Surrogate-model predictions for possibly hypothetical materials (not calculations):

Formula  Space group  Case  Method  Remark  Transition level above valence band (+1/0) [eV]
hexagonal CrSi2  #180  boron dopant on a silicon site  ML-HSE06  further charges may be stable  0.07